ML-r2SCAN+U+rVV10 gives In2Ru2O7 in C2/m a ΔHf of -1.37 eV per atom.
ML-DFT-r2SCAN gives a stack with a mixed oxide of radium (50%) and thulium (50%) between amorphous SiO2 and amorphous HfO2 (remark: a learned potential made the glass; this method failed a lab check; the HfO2 is largely crystalline) a Vt shift of -0.699 V.